A fitted model's guesses.

Within ML-r2SCAN+rVV10, hexagonal KAs₄O₆(N₃) in P6/mmm is found to have a mh of 1.99 m₀.